Surrogate-model predictions

| Crystal | Symmetry | System | Method | Remark | Result |
|---|---|---|---|---|---|
| α-quartz SiO2 | P3221 | F on O's site next to S on O's site | ML-estimated HSE06 | shallow levels aren't counted | +1/-1 ionization level above the VBM 5.11 eV |
| AlAs | - | -5 state of Li_Al with a neighbouring V_Al, zinc-blende | ML-estimated HSE06 | - | rate-limiting migration barrier 1.78 eV |